Approximate values: calculated results with some random noise added.

For Znᵢ migration in wurtzite BeO (q = +2), the three-dimensional diffusion barrier (upper limit) at the approximate DFT-r2SCAN level of theory is about 1.2 eV.
Result for Mo Σ3(111) GB + O_i (site 2, 2× cell), approximate DFT-r2SCAN level, GB segregation energy E_seg per defect: -2.5 eV.
In approximate DFT-r2SCAN, the segregation free energy at grain boundaries (ΔF_seg) associated with Pd-doped Ir at 500 K is -0.2 eV.
The value we adopt for the approximate r²SCAN with hybrid band edges valence band discontinuity (barrier for holes) of an a-Y₀.₇Hf₀.₃O₁.₆₅/4H-SiC stack (remark: a learned potential made the glass) is 2.2 eV.
The approximate DFT-HSE06 number for the (0/2-) thermodynamic transition level above the valence band edge of a boron–hydrogen defect pair (B_Si–Hᵢ) in Si₂N₂O (Cmc2₁) (remark: B_Si–H_i(-2) is lower with its parts further apart) is about 4.8 eV.
The approximate DFT-r2SCAN result for the upper-bound migration barrier for 2D percolation within the (0 0 1) plane of Hᵢ migration in ordered crystalline InGaZnO₄ (q = +1) is 0.1 eV.
Note that the approximate HSE06 + SOC VBM of Zn₀.₈₇₅Mg₀.₁₂₅S relative to GaAs₀.₁₈₇₅P₀.₈₁₂₅ for the Mg₀.₁₂₅Zn₀.₈₇₅S–GaP₀.₈₁₂₅As₀.₁₈₇₅ heterointerface, coherently strained to (110)-oriented Zn₀.₈₇₅Mg₀.₁₂₅S is -1.4 eV.
In the case of Arᵢ migration in tetragonal SrTiO₃ (q = 0), the three-dimensional diffusion barrier (upper limit) from approximate DFT-r2SCAN is about 1.9 eV.
Modelling R-3c Ba3W2O9(11-20) on Fm-3m SrS(100) with approximate r²SCAN+rVV10 with HSE06 band edges, one finds that the CBM of Ba₃W₂O₉ relative to SrS is about 0.57 eV.
The approximate r²SCAN+rVV10 with HSE06 band edges prediction for the CBM of Bi₂Te₂S relative to In₂Se₃-tet of a Bi₂Te₂S/In2Se3-tet heterobilayer is about -1.08 eV.
If you need the CBM of Al₀.₃₇₅Ga₀.₆₂₅P₀.₆₈₇₅Sb₀.₃₁₂₅ relative to GaAs₀.₅P₀.₅ for the GaP₀.₅As₀.₅–Al₀.₃₇₅Ga₀.₆₂₅P₀.₆₈₇₅Sb₀.₃₁₂₅ heterointerface, coherently strained to (001)-oriented GaAs₀.₅P₀.₅, approximate HSE06 + SOC gives about -0.1 eV.
Checked the approximate DFT-r2SCAN metastable (7+/6+) thermodynamic transition level above the valence band edge for C on O's site next to interstitial H in bixbyite In2O3 (Ia-3) (remark: C_O–H_i(+7) may not be converged) and got -0.3 eV.
Question: For a nitrogen–hydrogen defect pair (N_C–Hᵢ) in 4H-SiC, what is the complex binding energy (positive = bound) for neutral pair from neutral constituents in approximate DFT-HSE06? Answer: 2.4 eV.
This section concerns B in place of Ge or Si at the interface of Si0.5Ge0.5 on Si(111) (0.65×10¹⁴ per cm²) (remark: the alloy is an ordered stand-in), whose ΔE_seg (Si₀.₅Ge₀.₅ bulk → interface) in approximate DFT-r2SCAN is 0.0 eV.
Modelling Al migration by the vacancy mechanism in Ni (Fm-3m, fcc, on Ni's site, paired with a vacancy of Ni) with approximate DFT-r2SCAN, one finds that the Q (diffusion) is about 2.95 eV.
If you need the (-/2-) thermodynamic transition level above the valence band edge for a calcium–calcium defect pair (Ca_Zr–Ca_Zr) in m-ZrO₂ (remark: the host may rearrange around Ca_Zr–Ca_Zr(-1); the host may rearrange around Ca_Zr–Ca_Zr(-2)), approximate PBE0 gives about 1.8 eV.
With exchange and correlation described by approximate DFT-HSE06, the energy on the substitutional site in the interior of Ge relative to the main interface site for substitutional As on Ge or Si sites at the Si₀.₅Ge₀.₅/Ge(001) interface (incorporated dose: 1.55x10^14 at/cm2) (remark: the alloy is an ordered stand-in) is 0.18 eV.
